Estimated by a model fitted to DFT

With ML-estimated r²SCAN+rVV10, we obtain for stannite Ag2ZnSnS4(001)/rock-salt KF(100) a work of separation W_sep of 0.44 J m-2. With ML-estimated r²SCAN+rVV10, we obtain for cubic Pd13Te3(100)/tetragonal FePt(001) a work of separation W_sep of 3.87 J m-2. With ML-estimated r²SCAN+rVV10, we obtain for the Pb(111)/LiCl(001) (rock salt type) interface (remark: this method failed a lab check: a work of adhesion's change between two substrates) a work of separation W_sep of 0.27 J m-2. Calculations on the CuZn(110)/Li2SiO3(100) (lithium metasilicate type) interface with ML-estimated r²SCAN+rVV10 (remark: this method failed a lab check: a work of adhesion's change between two substrates) yield a work of separation W_sep of 0.52 J m-2. With ML-estimated r²SCAN+rVV10, we obtain for P21212 Pd7Se4(010) on P4/mmm MnAl(001) a work of separation W_sep of 3.22 J m-2. Calculations on P63/mmc Ho(10-10) on Fm-3m CaO(100) with ML-estimated r²SCAN+rVV10 (remark: this method failed a lab check: work of separation) yield a work of separation W_sep of 1.09 J m-2. Calculations on cubic MnS(100)/rhombohedral Sb2Te3(0001) with ML-estimated r²SCAN+rVV10 yield a work of separation W_sep of 0.4 J m-2. Calculations on Pmmm KAuO2(010) on P42/mnm MgH2(100) with ML-estimated r²SCAN+rVV10 yield a work of separation W_sep of 0.11 J m-2. With ML-estimated r²SCAN+rVV10, we obtain for Pm-3m ZrRh3(110) on Pnma PrScO3(100) (remark: this method failed a lab check: work of separation) a work of separation W_sep of 2.28 J m-2. With ML-estimated r²SCAN+rVV10, we obtain for Fm-3m Al(111) on Pmn21 Ag3PS4(010) (remark: this method failed a lab check: work of separation) a work of separation W_sep of 0.86 J m-2. Calculations on Pm-3m ZrRu(111) on P63/mmc ZrNi3(0001) with ML-estimated r²SCAN+rVV10 yield a work of separation W_sep of 4.07 J m-2. With ML-estimated r²SCAN+rVV10, we obtain for Pmmn Cu3Ge(001) on Fd-3m C(111) (remark: this method failed a lab check: work of separation) a work of separation W_sep of 4.13 J m-2. Calculations on rock-salt HoS(100)/L12 VIr3(111) with ML-estimated r²SCAN+rVV10 yield a work of separation W_sep of 2.52 J m-2. With ML-estimated r²SCAN+rVV10, we obtain for cubic RuAl(100)/hexagonal ZrB2(10-11) a work of separation W_sep of 5.59 J m-2. With ML-estimated r²SCAN+rVV10, we obtain for hexagonal Ti(0001)/tetragonal Cu2HgSiTe4(001) (remark: this method failed a lab check: work of separation) a work of separation W_sep of 2.55 J m-2. With ML-estimated r²SCAN+rVV10, we obtain for P-3m1 Ni2In3(10-10) on Cmcm YSi(001) a work of separation W_sep of 2.3 J m-2. With ML-estimated r²SCAN+rVV10, we obtain for tetragonal Nb3Si2(100)/hexagonal VB2(10-12) a work of separation W_sep of 4.16 J m-2. Calculations on Cmcm Y3Ge4(001) on P63/mmc Tc(10-10) with ML-estimated r²SCAN+rVV10 yield a work of separation W_sep of 3.14 J m-2. Calculations on fcc Ag(111)/tetragonal Rb2HgO2(101) with ML-estimated r²SCAN+rVV10 (remark: this method failed a lab check: work of separation) yield a work of separation W_sep of 0.47 J m-2. Calculations on P4/mmm CuAu(101) on R-3c LaCuO3(01-12) with ML-estimated r²SCAN+rVV10 yield a work of separation W_sep of 2.34 J m-2. With ML-estimated r²SCAN+rVV10, we obtain for orthorhombic Ag3Sn(001)/hexagonal Cd(0001) a work of separation W_sep of 1.2 J m-2. Calculations on Hf(0001) on YF3(111) (β-YF3 structure) with ML-estimated r²SCAN+rVV10 (remark: this method failed a lab check: a work of adhesion's change between two substrates) yield a work of separation W_sep of 1.3 J m-2. With ML-estimated r²SCAN+rVV10, we obtain for the Ru(0001)/SrSnO3(001) (orthorhombic perovskite type) interface (remark: this method failed a lab check: a work of adhesion's change between two substrates) a work of separation W_sep of 2.18 J m-2. With ML-estimated r²SCAN+rVV10, we obtain for hexagonal WN(0001)/Heusler Co2MnGe(110) a work of separation W_sep of 5.35 J m-2. Calculations on cubic AuZn(111)/C15 LuIr2(111) with ML-estimated r²SCAN+rVV10 yield a work of separation W_sep of 3.22 J m-2. Calculations on hexagonal ZrB2(0001)/hexagonal NbSe2(0001) with ML-estimated r²SCAN+rVV10 yield a work of separation W_sep of 2.84 J m-2. Calculations on cubic Rb2O(111)/zinc-blende BeTe(100) with ML-estimated r²SCAN+rVV10 yield a work of separation W_sep of 0.53 J m-2. Calculations on tetragonal InGaAs2(100) [zincblende (110)]/orthorhombic Rh2S3(010) with ML-estimated r²SCAN+rVV10 yield a work of separation W_sep of 1.41 J m-2. Calculations on NaTl-type LiGa(110)/cubic LuRh2(110) with ML-estimated r²SCAN+rVV10 yield a work of separation W_sep of 2.9 J m-2. With ML-estimated r²SCAN+rVV10, we obtain for tetragonal TmOI(001)/hexagonal ZnO(11-20) a work of separation W_sep of 0.47 J m-2. With ML-estimated r²SCAN+rVV10, we obtain for hexagonal Pt2Si3(0001)/rhombohedral Al4C3(0001) (remark: this method failed a lab check: work of separation) a work of separation W_sep of 1.58 J m-2. With ML-estimated r²SCAN+rVV10, we obtain for hexagonal Ru(0001)/monoclinic TaSb2(20-1) a work of separation W_sep of 2.96 J m-2.